ML-r2SCAN+rVV10 with HSE06 band edges predicts that NiAl(110) on BAs(110) (zinc blende structure) has an electron Schottky barrier of 1.47 eV. ML-DFT (r2SCAN) predicts that a (210)-oriented Ru$_2$MoTi surface [Fm$\bar{3}$m, cubic] has a work function of 4.15 eV. ML-r2SCAN+rVV10 with HSE06 band edges predicts that a Sm atom occupying a Cd lattice site in cadmium(II) selenide (CdSe) [F$\bar{4}$3m, cubic] (remark: further charges may be stable; 4f levels left out) has a donor level (0/+) above E$_v$ of 1.50 eV. ML-DFT (r2SCAN) gives a neutral vacant Cl site in WTlOCl$_4$ [C2/m, monoclinic] (Cl-rich chemical potentials) a formation enthalpy of 2.20 eV. ML-r2SCAN+rVV10 gives amorphous Si53Al29Y18 oxide (remark: a learned potential made the glass) an elastic modulus of 88 GPa. ML-hybrid DFT (HSE06) predicts that AuSnF$_7$ [P2$_1$/m, monoclinic] has an electronic contribution to the dielectric constant of 2.44. ML-hybrid DFT (HSE06) gives a (001)-oriented WGdO$_4$Cl surface [C2/m, monoclinic] (from the bulk band edges) an IP of 9.19 eV. ML-DFT (r2SCAN) predicts that ZrSi in contact with a-SiO$_2$ (remark: a learned potential made the glass) has an unrelaxed W$_{sep}$ of 1.34 J m-2.